Compound, Space group, Method, Remark, Result
CrPTeS3, C2/m, ML-r²SCAN+rVV10, -, calculated density 3.71 g/cm³
Sc2GaSb36Rh8Au4, R-3m, ML-PBEsol, -, DOS at the Fermi level 0.348 per eV per atom
amorphous Si29.2La3.7Al3.7O51.4N12.1, -, ML-r²SCAN+rVV10, a learned potential made the glass, average cation coordination number 4.28
Ca16SnGe15O48, P-1, ML-r2SCAN, -, highest longitudinal-optic mode frequency at the Brillouin zone centre 794 1/cm